Machine-learning estimates, not calculations

SeO2(100) (P42/mbc)/NaNO3(10-14) (R-3c) junction
functional: ML-estimated r2SCAN+rVV10
work of separation per unit area: 0.3 J m⁻²

interface between Ni(001) and scheelite-type CaMoO4(001)
functional: ML-estimated r2SCAN+rVV10
remark: this method failed a lab check: a work of adhesion's change between two substrates
interface separation energy: 1.31 J m⁻²

Bi2Al4O9(010) (Pbam)/SiGe(110) (F-43m) junction
functional: ML-estimated r2SCAN+rVV10
work of separation per unit area: 0.91 J m⁻²

Mo2B(001) (I4/mcm)/HfO2(001) (P42/nmc) junction
functional: ML-estimated r2SCAN+rVV10
remark: this method failed a lab check: work of separation
work of separation per unit area: 2.15 J m⁻²

Fm-3m Al(111) on Fm-3m Be2C(111)
functional: ML-estimated r2SCAN+rVV10
remark: this method failed a lab check: work of separation
work of separation per unit area: 0.86 J m⁻²

Cmcm ZrSi(010) on P-3m1 SiTe2(0001)
functional: ML-estimated r2SCAN+rVV10
work of separation per unit area: 1.18 J m⁻²

LaSn3(111) (Pm-3m)/Ge2Sb2Te5(0001) (P-3m1) junction
functional: ML-estimated r2SCAN+rVV10
remark: this method failed a lab check: work of separation
work of separation per unit area: 0.57 J m⁻²

interface between Ir(001) and N-terminated antiperovskite-type Ti3AlN(111)
functional: ML-estimated r2SCAN+rVV10
remark: this method has passed no lab check, and failed one on pairs that react
interface separation energy: 5.06 J m⁻²

V3B4(110) (Immm)/YSb(100) (Fm-3m) junction
functional: ML-estimated r2SCAN+rVV10
work of separation per unit area: 2.27 J m⁻²

MgAu(110) (Pm-3m)/GaN(110) (F-43m) junction
functional: ML-estimated r2SCAN+rVV10
remark: this method failed a lab check: work of separation
work of separation per unit area: 2.46 J m⁻²

Fm-3m Be2C(111) on P63mc GaN(0001)B
functional: ML-estimated r2SCAN+rVV10
work of separation per unit area: 2.67 J m⁻²

I4/mmm TiAl3(112) on Fm-3m La(111)
functional: ML-estimated r2SCAN+rVV10
work of separation per unit area: 2.21 J m⁻²

GeSb2Te4(0001) (R-3m)/Y3TaO7(110) (C2221) junction
functional: ML-estimated r2SCAN+rVV10
work of separation per unit area: 0.37 J m⁻²

AuSn(10-10) (P63/mmc)/Al(100) (Fm-3m) junction
functional: ML-estimated r2SCAN+rVV10
work of separation per unit area: 1.35 J m⁻²

LaVO4(001) (P21/c)/InSb(110) (F-43m) junction
functional: ML-estimated r2SCAN+rVV10
work of separation per unit area: 0.5 J m⁻²

RuAl(110) (Pm-3m)/PbS(111) (Fm-3m) junction
functional: ML-estimated r2SCAN+rVV10
remark: this method failed a lab check: work of separation
work of separation per unit area: 1.05 J m⁻²